Rough figures, taken from calculations and perturbed at random

crystal	symmetry	case	functional	remark	binding energy (positive if they attract) (Sc_Hf(0) + Ti_Hf(+1) → Sc_Hf–Ti_Hf(+1)) [eV]
monoclinic HfO2	P21/c	Sc on Hf's site next to Ti on Hf's site	approximate HSE06	the host may rearrange around Sc_Hf–Ti_Hf(+1)	-0.08